Neural-network predictions for materials that may not exist (not first-principles results).

We ran ML-r²SCAN on the (001) surface of Na2Cu2AgCl5 (space group Immm) and found that its surface energy per unit area is 0.2 J/m^2.
When Sr0.5Ca0.5Hf0.5Sn0.5O3/KTa0.5Sb0.5O3 on SrTiO3(001) is calculated with an ML model of a dielectric-dependent hybrid with spin–orbit coupling (remark: this method failed a lab check), the valence band offset E_v(first layer) − E_v(second layer) is 0.0 eV.
We ran ML-r²SCAN+rVV10 on non-crystalline Hf–Zr–O (32 at.% Hf, 1.3 at.% Zr and 66.7 at.% O) (remark: a learned potential made the glass) and found that its mass density ρ_m is 9.4 g/cc.
When a Cr(110) contact to monolayer InSe is calculated with ML-r²SCAN+rVV10, the ideal work of separation (unrelaxed) is 4.0 J/m^2.
We ran an ML model of the study of adsorption in HSE06+D4 (starting from r²SCAN's structures) on the (001) surface of Cu5Zn4Ga (space group P4/mmm) and found that its ΔE_ads(CO) at the HSE06-D4 level is -0.6 eV.
When the (10-11) surface of LaPt4Zn6 (space group P-6m2) is calculated with an ML model of the study of adsorption in HSE06 (starting from r²SCAN+rVV10's structures), the HSE06-calculated oxygen adsorption energy ΔE_O is -0.6 eV.
When non-crystalline GeAsTeSe (atomic ratio Ge:As:Te:Se = 10:6:72:12) is calculated with an ML model of a learned potential, the ρ_mass is 5.3 g/cc.
When a WSi₂(110) contact to monolayer BiOI is calculated with ML-r²SCAN+rVV10 with HSE06 band edges (remark: this method failed a lab check), the electron injection barrier is -0.6 eV.
When intermetallic Mn₂PdGa (space group No. 123) is calculated with ML-r²SCAN, the formation enthalpy is -0.4 eV/atom.
When a GaSb/InAs₀.₂₅P₀.₅Sb₀.₂₅ heterostructure, pseudomorphic on InAs(110) is calculated with ML-HSE06 with spin–orbit coupling (remark: this method failed a lab check), the valence band offset E_v(first layer) − E_v(second layer) is 0.5 eV.
When crystalline MoAlC2 on amorphous Al2O3 with 2 O/nm² between them is calculated with ML-r²SCAN (remark: a learned potential made the glass), the work of separation W_sep without relaxation is 2.4 J/m^2.
We ran ML-r²SCAN+rVV10 with HSE06 band edges on P63mc CdS(11-20) on P212121 Ag2SiO3(011) and found that its valence band offset E_v(film) − E_v(substrate) is -0.1 eV.
When intermetallic Li₁₅Mg₆Sn₂Hg₆ (space group No. 123) is calculated with ML-r²SCAN, quasi-harmonic to first order, the α_V/3 at 300 K (r2SCAN) is 28 ppm/K.
We ran ML-HSE on a (001) slab of cobalt indium tantalum selenide Co₂InTaSe₄ (space group No. 121) (from the bulk band edges) and found that its ionization potential (IP) is 5.6 eV.
When non-crystalline GeSiTe (atomic ratio Ge:Si:Te = 45:23:32) is calculated with ML-r²SCAN+rVV10 (remark: a learned potential made the glass), the mass density ρ_m is 4.8 g/cc.
When the Bi(0001)/BiOCl(001) interface is calculated with ML-r²SCAN+rVV10 with HSE06 band edges, the electron injection barrier is 0.0 eV.
When the zinc phosphide Zn₃P₂ (space group No. 124) is calculated with ML-r²SCAN (remark: without LO-TO splitting), the highest optical phonon frequency at Γ is 350 cm-1.
When interstitial H in Ga3O3(PO4) (space group R3m) is calculated with ML-HSE (remark: further charges may be stable), the (+/0) charge transition level above the VBM is 5.1 eV.
We ran ML-r²SCAN on Ba2ScWO5N (space group I4mm) and found that its total (electronic + ionic) dielectric constant is 31.
We ran ML-r²SCAN on the plutonium iron silicide PuFeSi₂ (space group No. 150) and found that its estimated E_gap is 0.0 eV.
We ran ML-r²SCAN on a-TaCuSiC (atomic ratio Ta:Cu:Si:C = 72:10:4:14) (remark: a learned potential made the glass; the modulus is about 15% above a fully relaxed glass's) and found that its E is 174 GPa.
When amorphous Si31Sb7As62 is calculated with an ML model of a learned potential, the ρ_mass is 4.1 g/cc.
We ran ML-r²SCAN on intermetallic MgRh₅Al₄ (space group No. 123) and found that its Drude plasma frequency is 4.4 eV.
When AgCuMgSiTe₄(010) surface (space group No. 7) (from the bulk band edges) is calculated with ML-r²SCAN+rVV10, the ionization potential (IP) is 5.2 eV.